We used a machine-learned model to estimate what the named method would give for every value below; these are not calculations or measurements. Some random noise has been added.

According to surrogate HSE06, the neutral-pair binding energy for an extra Zn atom between lattice sites and a single B interstitial on neighbouring sites in Ge equals 1.91 eV.
Surrogate HSE06 | Ta on the Si sublattice paired with an interstitial Cu atom at nearest-neighbour distance in Si | binding energy (cost of moving the two defects far apart, all species neutral) | 2.4 eV
Note that the surrogate r2SCAN interfacial segregation energy for B at a site normally held by Ge at the alpha-FeSi2/Ge(001) interface (remark: an idealized interface) is -1.23 eV.
Surrogate r2SCAN | the Hf_i defect at the buried interface of Er2Pt-covered SiGe(110) (remark: an idealized interface) | interfacial segregation energy | -2.15 eV
According to surrogate HSE06, the neutral complex binding energy for the nearest-neighbour configuration of the Co-on-Si substitution and a single H interstitial in SiGe (F-43m) equals 2.23 eV.
What does surrogate r2SCAN give for the relaxed separation energy per unit area of the Bi(0001)/zircon-type YVO4(100) stack with an amount of F equivalent to 2.00 ML between the layers (remark: not checked against measurements)? 0.45 J/m2.
Surrogate HSE06 | a single Sc atom replacing Ga and the Pt interstitial on neighbouring sites in zinc-blende GaSb | binding energy (energy released when two neutral defects form a neutral pair) | 2.04 eV
The value we adopt for the surrogate r2SCAN segregation energy per atom (most stable interface position minus a position inside the semiconductor) of one As atom in place of a host Ge atom where V3Si meets Ge(001) (remark: an idealized interface) is about -1.8 eV.
For a defect pair in Cu2O with Nb occupying one Cu site next to Mg on the Cu sublattice (remark: all defects neutral), the surrogate HSE06 defect-defect binding energy is 1.27 eV.
